# Predictions of a model fitted to DFT for possibly hypothetical materials (not first-principles results)

Formula  Space group  Case  Theory  Remark  Result
Sr2In2O5  Ima2  La on Sr's site, in the growth that favours it most  ML-r2SCAN with HSE06 band edges  further charges may be stable  defect formation energy E^f for a mid-gap Fermi level -0.70 eV
NaLuS2  R-3m  (10-14) surface  ML-DFT-r2SCAN  -  surface energy 0.51 J/m²